compound  space group  functional  (e_31,f²/ε)_max [GPa]
Bi₂O₂F₃  #9  ML-r2SCAN+U and HSE06  3.80